Estimates, from a fitted model

Columns: ML-estimated band gap [eV]; ML-estimated high-frequency dielectric constant
Cu2SnTe1.06S1.94 = 0.92, 10.8
AlO2H6SeCl3 = 5.33, 2.63
Si0.6Sn0.4O2 = 5.19, 2.84
SnS0.69Se1.31 (P-3m1, no. 164) = 1.43, 8.7
BaYAgS3 (barium yttrium silver sulfide) = 2.61, 5.8
Cs2AgBi0.4Sb0.6Br6 = 2.14, 4.92
RbNdGeTe4 = 1.12, 7.4
Gd2HfSe5 (gadolinium hafnium selenide) = 0.86, 10.1
TeS = 1.38, 11.4
SrCSNF = 4.33, 3.24
Zn2In2Se5 (zinc indium selenide) = 1.98, 7.4
GdSnAsSe = 0.40, 14.3
BeAl6Cd3Se13 = 3.10, 5.6
AgLiHgGeSe4 = 1.25, 7.3
Li2TeCrO6 = 2.37, 4.13
Cs2NaGdI6 (cesium sodium gadolinium iodide) = 3.40, 3.48
Ca18Sn4Se25S = 2.20, 5.7
Ca0.98Mg0.02S = 4.53, 4.47
ScSb2S4Cl = 1.61, 8.8
Zn0.3Cd0.7Se (zinc cadmium selenide) = 1.92, 6.1
BaNa9Co4Ge2O15 = 2.04, 3.13
Bi0.5Sb1.5Se3 = 0.93, 17.1
KSmSnSe4 (potassium samarium tin selenide) = 1.88, 5.8
Ta2Bi2PbO9 (tantalum bismuth lead oxide) = 3.21, 6.3
Mg4SiP4 = 2.03, 7.6
Tl0.1TePb0.9 = 0.30, 29.7
Ba2Dy2Fe4O11 (barium dysprosium iron oxide) = 1.87, 5.5
Y2VCoO6 (yttrium vanadium cobalt oxide) = 1.10, 5.0
AgTmS2 (silver thulium sulfide) = 2.50, 6.3
NaEuAs4O12 = 3.37, 3.05
SrCoSO = 1.38, 4.91
Pr(InSe2)3 = 0.99, 8.9